# Properties predicted by machine learning for real and hypothetical materials (not simulated directly)

Within ML-r²SCAN, amorphous Hf60Ni40 (remark: a learned potential made the glass) is found to have a per-atom formation energy of -0.27 eV atom⁻¹.
amorphous 71.8HfO2-21.2Nb2O5-7.1Y2O3 (mol%) was studied in ML-r2SCAN+rVV10 (remark: a learned potential made the glass), where its per-atom formation energy equals -3.45 eV atom⁻¹.
amorphous Ca60Ti18Ga16Ni6 was studied in ML-r²SCAN (remark: a learned potential made the glass), where its per-atom formation energy equals 0.03 eV atom⁻¹.
Within ML-r2SCAN+rVV10, amorphous 73ZnO-12.4Ga2O3-14.6GeO2 (mol%) (remark: a learned potential made the glass) is found to have a per-atom formation energy of -1.70 eV atom⁻¹.
amorphous 66.7Ta2O5-20HfO2-13.3GeO2 (mol%) was studied in ML-r2SCAN+rVV10 (remark: a learned potential made the glass), where its per-atom formation energy equals -3.01 eV atom⁻¹.
Within ML-r2SCAN+rVV10, amorphous 39.8Ta2O5-22.8Y2O3-37.4HfO2 (mol%) (remark: a learned potential made the glass) is found to have a per-atom formation energy of -3.44 eV atom⁻¹.
amorphous Te0.51Hf0.32B0.17O0.766N0.766 was studied in ML-r2SCAN+rVV10 (remark: a learned potential made the glass), where its per-atom formation energy equals -1.47 eV atom⁻¹.
amorphous Ge6S41Se53 was studied in ML-r2SCAN+rVV10 (remark: a learned potential made the glass), where its per-atom formation energy equals 0.06 eV atom⁻¹.
amorphous Ga88H12 (3.112 g/cc) was studied in ML-r2SCAN+rVV10 (remark: a learned potential made the glass), where its per-atom formation energy equals 0.25 eV atom⁻¹.
amorphous Hf32La27Zr24Ti17 oxide was studied in ML-r2SCAN+rVV10 (remark: a learned potential made the glass), where its per-atom formation energy equals -3.69 eV atom⁻¹.
Within ML-r2SCAN+rVV10, amorphous Mo38Ge36Nb20Si6 oxide (remark: a learned potential made the glass) is found to have a per-atom formation energy of -2.23 eV atom⁻¹.
amorphous Ni87B13 was studied in ML-r²SCAN (remark: a learned potential made the glass), where its per-atom formation energy equals 0.04 eV atom⁻¹.
amorphous Si0.72La0.2B0.08O0.491N0.912 was studied in ML-r2SCAN+rVV10 (remark: a learned potential made the glass), where its per-atom formation energy equals -1.84 eV atom⁻¹.
Within ML-r2SCAN+rVV10, amorphous 91.9SrO-8.1Sc2O3 (mol%) (remark: a learned potential made the glass) is found to have a per-atom formation energy of -3.06 eV atom⁻¹.
Within ML-r2SCAN+rVV10, amorphous 81Nb2O5-19Ta2O5 (mol%) (remark: a learned potential made the glass) is found to have a per-atom formation energy of -2.87 eV atom⁻¹.
Within ML-r2SCAN+rVV10, amorphous 71.9BaO-24TiO2-4.2Nb2O5 (mol%) (remark: a learned potential made the glass) is found to have a per-atom formation energy of -3.19 eV atom⁻¹.
Within ML-r²SCAN, amorphous Si85B15 (remark: a learned potential made the glass) is found to have a per-atom formation energy of 0.27 eV atom⁻¹.
amorphous As36Se45Te19 was studied in ML-r2SCAN+rVV10 (remark: a learned potential made the glass), where its per-atom formation energy equals 0.01 eV atom⁻¹.
Within ML-r2SCAN+rVV10, amorphous In39Hf32Sn22Ti7 oxide (remark: a learned potential made the glass) is found to have a per-atom formation energy of -2.55 eV atom⁻¹.
amorphous 83GeO2-17B2O3 (mol%) was studied in ML-r2SCAN+rVV10 (remark: a learned potential made the glass), where its per-atom formation energy equals -1.93 eV atom⁻¹.
Within ML-r2SCAN+rVV10, amorphous Sn60Al32Mn8 oxide (remark: a learned potential made the glass) is found to have a per-atom formation energy of -2.20 eV atom⁻¹.
amorphous W47N32Al12Co9 was studied in ML-r²SCAN (remark: a learned potential made the glass), where its per-atom formation energy equals -0.07 eV atom⁻¹.
Within ML-r²SCAN, amorphous Nb72B15W7Al6 (remark: a learned potential made the glass) is found to have a per-atom formation energy of -0.02 eV atom⁻¹.
amorphous B74H26 (1.951 g/cc) was studied in ML-r2SCAN+rVV10 (remark: a learned potential made the glass), where its per-atom formation energy equals 0.12 eV atom⁻¹.
Within ML-r2SCAN+rVV10, amorphous 69.5La2O3-16.9HfO2-13.6ZrO2 (mol%) (remark: a learned potential made the glass) is found to have a per-atom formation energy of -3.70 eV atom⁻¹.
amorphous Sn68Zn13Hf10Al9 oxide was studied in ML-r2SCAN+rVV10 (remark: a learned potential made the glass), where its per-atom formation energy equals -2.05 eV atom⁻¹.
amorphous Ge15Ga3Se82 was studied in ML-r2SCAN+rVV10 (remark: a learned potential made the glass), where its per-atom formation energy equals -0.09 eV atom⁻¹.
amorphous 30.4In2O3-55.1SiO2-14.5Ta2O5 (mol%) was studied in ML-r2SCAN+rVV10 (remark: a learned potential made the glass), where its per-atom formation energy equals -2.52 eV atom⁻¹.
amorphous 73.8ZrO2-19Ta2O5-7.1HfO2 (mol%) was studied in ML-r2SCAN+rVV10 (remark: a learned potential made the glass), where its per-atom formation energy equals -3.45 eV atom⁻¹.
amorphous Si54Zr23As23 oxide was studied in ML-r2SCAN+rVV10 (remark: a learned potential made the glass), where its per-atom formation energy equals -2.79 eV atom⁻¹.
amorphous Hf0.59Al0.3Si0.11O0.964N0.591 was studied in ML-r2SCAN+rVV10 (remark: a learned potential made the glass), where its per-atom formation energy equals -2.70 eV atom⁻¹.
amorphous 78.6Ga2O3-15.5La2O3-5.8TiO2 (mol%) was studied in ML-r2SCAN+rVV10 (remark: a learned potential made the glass), where its per-atom formation energy equals -2.35 eV atom⁻¹.